Estimates, from a fitted model

# ML-estimated band gap [electron volts]; ML-estimated atomic volume [Å³]
Na₂ZnSi 0.81 23.4
K0.7Li0.3MgP 1.98 23.0
Cs₂AgICl₂ 3.74 37.3
La₀.₉Hf₁.₁O₂.₂₈N₀.₆₆ 3.18 13.86
RbF·B₂O 4.52 16.71
Mn₂NaO₂ 2.48 12.27
Zn6SeS5 3.29 20.2
In₀.₅₇Ga₀.₄₃As 0.72 25.5
CdIn₅Sb₃SiSe₁₅ 1.52 27.1
Mn₂NiO₃ 3.31 10.37
CaZnS0.97Te0.03O 3.79 17.79
Cs0.85Rb0.15F 9.51 26.4
Sc2V3N7 0.90 10.74
SrZr₀.₄Ti₀.₆Ge₂O₇ 4.02 13.75
Ge₃Bi₂S₆ 1.09 23.9
SrAg₂SiSe₄ 1.60 24.7
cupric iodide 1.48 32.1
Ga0.77In0.23As0.75Sb0.25 0.74 25.1
NaFeSn₃N₃ 0.94 16.66
FeHg₄P₀.₉Br₅.₁ 2.03 28.6
Al₀.₁₂In₀.₅Ga₀.₃₈As₀.₅P₀.₅ 1.57 23.9
RbPrZnTe3 1.74 35.5
Ca3AsSe4I 2.12 28.2
SrMgSnTe₀.₁Se₃.₉ (Fdd2) 1.93 28.6